Rough figures, taken from calculations and perturbed at random

HfZrO4 (space group Pc), W on Hf's site next to interstitial O, an ordered alloy by approximate HSE06 hybrid DFT -> binding energy E<sub>b</sub> for W<sub>Hf</sub> (q = +2) + O<sub>i</sub> (q = -2) → (W<sub>Hf</sub>–O<sub>i</sub>) (q = 0) (energy cost of separating the pair) 0.77 eV
LiTaO3 (space group R3c), Mn migration by the interstitial mechanism, rhombohedral, charge +2, unpaired electrons: 5 by approximate r2SCAN meta-GGA -> 3D migration barrier 2.36 eV
α-aluminium oxide, nearest-neighbor Ca<sub>Al</sub>–V<sub>O</sub> pair by approximate HSE06 hybrid DFT (remark: at or just beyond a band edge in HSE06) -> double acceptor level (−2/−1) below E<sub>c</sub> -0.5 eV
C54 titanium disilicide, migration of the Mn<sub>Ti</sub>–V<sub>Ti</sub> pair by approximate r2SCAN meta-GGA -> migration energy (E<sub>m</sub>) parallel to [0 1 1] 3.59 eV